Estimates, from a fitted model

Columns: ML-estimated band gap [eV]; ML-estimated Debye temperature [K]
Sr₅ZrSn₄O₁₅: 4.5 509
AlAs0.2Sb0.8: 1.6 307
Li₂SeS₃: 2.2 300
Cs₂WO₀.₅₂Cl₅.₄₈: 1.3 141
MgAl₂Se₄: 3.5 265
Pb₂P₂S₂O₁₁: 4.8 296
CuAl₀.₂₆Ga₀.₇₄Te₂: 1.4 227
Cs₂SnCl₅.₆₈Br₀.₃₂: 4.3 131